1. γ′-Cu3Al(001) on an orthorhombic SrCaSi(001) substrate: ML-r2SCAN+rVV10 (remark: this method failed a lab check) work of separation 1.7 J/m²
2. Zr-Mn compound Zr5Mn4 in P-3m1, #164: ML-r²SCAN plasma frequency 2.2 eV
3. SrGeO3/LaScO3 interface (substrate: Sr0.5Pb0.5HfO3(001)): an ML model of a dielectric-dependent hybrid with spin–orbit coupling (remark: this method failed a lab check) hole barrier from the first layer into the second 0.3 eV
4. lithium manganese iron oxide (Li6Mn2Fe9O20) in Pna21, #33, (100) face, from the bulk band edges: ML-HSE06 ionization potential 5.9 eV
5. Y5CuBi3 in P-62m, (10-11) surface: ML-BEEF-vdW, on RPBE's structures adsorption energy of N by BEEF-vdW -2.3 eV
6. BeSiSbP in Cc: ML-r2SCAN+rVV10 bulk modulus 81 GPa
7. Co56La30P14 metallic glass: ML-r²SCAN (remark: a learned potential made the glass) density 7.1 g/cm³
8. La3Y5Si5Ag2Ge4 in Cmcm: ML-r²SCAN (remark: without LO-TO splitting) top optical phonon 361 cm⁻¹
9. C12H22O4 in P-1: ML-HSE06 electronic permittivity 2.4
10. La-Al-Zn compound La4AlZn3 in R-3m, #166, (10-14) face: ML-r²SCAN surface energy 1.0 J/m²
11. Nb-Ga-Bi-Au compound Nb2Ga4BiAu2 in P1, #1: ML-r²SCAN plasma frequency 3.2 eV
12. strontium iron oxide (SrFe2O2) in Cm, #8: ML-r2SCAN, quasi-harmonic to first order mean linear thermal expansion at 300 K by r2SCAN 11 10⁻⁶/K
13. orthorhombic Ni3B(001) on half-Heusler YNiSb(110): ML-r2SCAN+rVV10 with HSE06 band edges (remark: this method failed a lab check) electron barrier 0.2 eV
14. amorphous SrO/Al2O3-doped SiO2 (8.2 mol% SrO and 2.6 mol% Al2O3): ML-r2SCAN with HSE06's shift (remark: a learned potential made the glass; this method failed a lab check) predicted Tauc gap 7.1 eV
15. Ag3In/6H-SiC(0001): ML-r2SCAN with HSE06 band edges (remark: this method failed a lab check) electron barrier 1.2 eV
16. strontium bismuth arsenide (Sr3BiAs) in P63, #173: ML-r2SCAN+rVV10 shear modulus 18 GPa
17. Zn0.375Mg0.625Se0.625Te0.375/Ga0.1875In0.8125As interface (substrate: Al0.875Ga0.125Sb(001)): ML-HSE06 with spin–orbit coupling (remark: this method failed a lab check) hole barrier from the first layer into the second -0.9 eV
18. amorphous Sr66H27O7 at 1.844 g/cm³: ML-r2SCAN+rVV10 (remark: a learned potential made the glass) Young's modulus 23 GPa
19. P6/mmm YB2(10-11) on P63/mmc InSe(0001): ML-r2SCAN+rVV10 (remark: this method failed a lab check) work of separation 1.0 J/m²
20. LiMgPdSn-type GaNiCoMn: ML-r²SCAN shear modulus 95 GPa
21. Cu2As/diamond(100): ML-r²SCAN interface energy 3.9 J/m²
22. MgAu on diamond(001): ML-r²SCAN interface energy 4.4 J/m²
23. LiGdMg2(BF4)8 in P-1: ML-r2SCAN+rVV10 mean electron mass 48 electron masses
24. sodium yttrium magnesium fluoride (NaYMg2F8) in I422, #97, (100) face: ML-r²SCAN ionization potential 8.9 eV